Learned estimates of DFT results for possibly hypothetical materials (not simulated directly).

With ML-DFT-r2SCAN, we obtain for a GaV electrode on HfO2 (remark: a learned potential made the glass) an unrelaxed work of separation of 1.0 J/m².
With ML-r²SCAN+rVV10, we obtain for a-(HfO2)0.496(Y2O3)0.211(La2O3)0.188(Al2O3)0.105 (remark: a learned potential made the glass) a density (d) of 6.7 g cm⁻³.
Calculations on a largely disordered Tl3Ni electrode on HfO2, with 4.5 interfacial O atoms per nm² with ML-DFT-r2SCAN (remark: a learned potential made the glass; this method failed a lab check) yield a gate electrode EWF of 4.8 eV.
Calculations on GaCdAgS3 (Pnnm) (temperature: 300) with ML-DFT-r2SCAN yield a Tr(κ_L)/3 of the isotopically pure material at 300 K (BTE, r2SCAN functional) of 1.1 W m⁻¹ K⁻¹.
Calculations on Sc3Al3Zn5Sn (R3m) with ML-DFT-r2SCAN yield a plasma frequency ω_p of 3.3 eV.
Calculations on BeB2S4 (Pc) with ML-DFT-r2SCAN yield a Tr(κ_L)/3 of the isotopically pure material at 300 K (BTE, r2SCAN functional) of 46 W m⁻¹ K⁻¹.
With ML-DFT-r2SCAN, we obtain for Co39Y33P28 metallic glass (at.%) (remark: a learned potential made the glass) a density (d) of 5.8 g cm⁻³.
Calculations on the CuZn(110)–rock salt-type KCl(110) interface with ML-r²SCAN+rVV10 with HSE06 band edges yield an electron injection barrier of 3.0 eV.
Calculations on Sr5Ge3F (I4/mcm) with ML-DFT-HSE06 yield an estimated energy band gap of 0.0 eV.
Calculations on a S monovacancy in In2Hg5S8 (C2) with ML-DD-RSH-CAM (remark: further charges may be stable) yield a charge-state transition level (1-/0) referenced to the VBM of 1.7 eV.
Calculations on Al replacing Mg in MgAg2SiTe4 (I-42m) with an ML model of the study of a defect (r²SCAN+rVV10, against HSE06's band edges) (remark: further charges may be stable) yield a ΔE_f of the defect at midgap under optimal growth conditions for its formation of 0.7 eV.
Calculations on the Y5HfN5(010) surface (C2/m) with an ML model of the study of adsorption in HSE06 (starting from r²SCAN's structures) yield a HSE06-calculated chlorine adsorption energy ΔE_Cl of -3.1 eV.
With ML-DFT-r2SCAN, we obtain for the Co4TaSc(110) surface (F-43m) a specific surface energy of 2.5 J/m².
Calculations on Se2TiMoO6 (P2_1/c) with ML-r²SCAN+U yield a hole effective mass m_p* of 2.6 m_0.
With ML-HSE06+SOC, we obtain for AlAs/In0.25Al0.125Ga0.625P on InAs(001) (remark: this method failed a lab check) an electron barrier from AlAs into In0.25Al0.125Ga0.625P of -0.2 eV.
Calculations on the Hf(0001)–B-type pentoxide-type Ta2O5(110) interface with ML-r²SCAN+rVV10 with HSE06 band edges yield an electron injection barrier of 0.6 eV.
With ML-DFT-r2SCAN, we obtain for SnPN3 (P-1) a hole effective mass m_p* of 1.3 m_0.
Calculations on Sc2Ta2C3 (C2/m) with ML-DFT-r2SCAN yield a bulk modulus B of 184 GPa.
Calculations on the Nb(110)–Ca-ended orthorhombic perovskite-type CaTiO3(010) interface with ML-r²SCAN+rVV10 with HSE06 band edges yield an electron injection barrier of 0.2 eV.
With ML-r²SCAN with HSE06 band edges, we obtain for Mo2N on Si(001), with segregated O (remark: this method failed a lab check) an electron injection barrier of 0.6 eV.
Calculations on the interface of Al0.6875Ga0.3125Sb with In0.0625Al0.1875Ga0.75Sb on InAs(001) with ML-HSE06+SOC (remark: this method failed a lab check) yield a hole barrier from Al0.6875Ga0.3125Sb into In0.0625Al0.1875Ga0.75Sb of -0.2 eV.
With ML-DFT-r2SCAN, we obtain for the (120) surface of Gd2WSe6 (P212121) (from the bulk band edges) an ionization potential of 5.6 eV.
With an ML model of a learned potential, we obtain for a-(SiO2)0.456(SrO)0.394(TiO2)0.114(Al2O3)0.036 a mass per unit volume of 3.4 g cm⁻³.
Calculations on a-Ga8Si30Te24Se25S13 (at.%) with ML-DFT-HSE06 (remark: a learned potential made the glass) yield an estimated gap without tail states of 2.3 eV.